Surrogate-model predictions

{"compound": "orthorhombic Cu2SnTe3(010)/hexagonal ZrB2(10-11)", "method": "estimated r²SCAN+rVV10", "work of separation [J/m²]": 1.76}
{"compound": "cubic HfW2(100)/α-Pa(101)", "method": "estimated r²SCAN+rVV10", "work of separation [J/m²]": 4.7}
{"compound": "D022 NbGa3(001)/cubic ZrMo2(100)", "method": "estimated r²SCAN+rVV10", "work of separation [J/m²]": 4.43}
{"compound": "Pm-3m PdCu3(100) on P6/mmm NdGa2(10-12)", "method": "estimated r²SCAN+rVV10", "work of separation [J/m²]": 2.92}
{"compound": "α-MoB(001)/cubic SrTe(100)", "method": "estimated r²SCAN+rVV10", "remark": "this method failed a lab check: work of separation", "work of separation [J/m²]": 0.88}
{"compound": "tetragonal TiAl3(001)/cubic MgS(100)", "method": "estimated r²SCAN+rVV10", "remark": "this method failed a lab check: work of separation", "work of separation [J/m²]": 1.49}
{"compound": "Fm-3m Co2MnGa(100) on Pnma Sb2S3(101)", "method": "estimated r²SCAN+rVV10", "remark": "this method failed a lab check: work of separation", "work of separation [J/m²]": 2.38}
{"compound": "hexagonal Zr(10-10)/Ruddlesden-Popper Ba2ZrS4(001)", "method": "estimated r²SCAN+rVV10", "remark": "this method failed a lab check: work of separation", "work of separation [J/m²]": 1.81}